Rough figures, taken from calculations and perturbed at random

approximate HSE06 run on wurtzite GaN, nearest-neighbor pair of sulfur at a nitrogen site and oxygen at a nitrogen site finished: pair binding energy at total charge +2 = -0.47 eV
approximate HSE06 run on Hf0.5Zr0.5O2 in hafnia's polar orthorhombic form, with Hf and Zr in alternate (001) planes, nearest-neighbour pair of Y at a site normally held by Zr and Sr occupying one Hf site (remark: the host may rearrange around Sr_Hf–Y_Zr(+1); the host may rearrange around Sr_Hf(+2)) finished: binding energy (positive if they attract) (Sr_Hf(+2) + Y_Zr(-1) → Sr_Hf–Y_Zr(+1)) = 0.03 eV
approximate HSE06 run on β-Ga2O3, Be on the Ga sublattice and a single Ca atom replacing Ga on neighbouring sites finished: binding energy (positive if they attract) (Be_Ga(0) + Ca_Ga(0) → Be_Ga–Ca_Ga(0)) = 0.9 eV
approximate HSE06 run on wurtzite AlN [P63mc], Be on Al's site next to Ti on Al's site finished: neutral-state association energy = 3.27 eV
approximate HSE06 run on α-Al2O3, N in place of one O atom paired with a H_i interstitial finished: complex binding energy, N_O(0) + H_i(+1) → N_O–H_i(+1) = 0.78 eV
approximate HSE06 hybrid DFT run on 4H-silicon carbide, defect pair of Be on the Si site and vanadium on the Si site finished: E_b (isolated defects minus complex) for Be_Si⁻¹ + vanadium_Si⁺¹ ⇌ (Be_Si-vanadium_Si)⁰ = 0.7 eV
approximate HSE06 run on zinc-blende GaAs, substitutional Zn on the Ga sublattice next to a H_i interstitial finished: equilibrium binding energy at mid-gap = 0.78 eV
approximate HSE06 run on monoclinic ZrO2, F_O-Sc_Zr complex finished: binding energy of the complex formed via F_O(+1) + Sc_Zr(-1) → F_O–Sc_Zr(0) = 0.88 eV
approximate HSE06 run on monoclinic HfO2, vacant O site paired with the Hf vacancy at nearest-neighbour distance (remark: the host may rearrange around v_Hf–v_O(+1); the host may rearrange around v_Hf(-1)) finished: energy released by the reaction v_Hf(-1) + v_O(+2) → v_Hf–v_O(+1) = 2.23 eV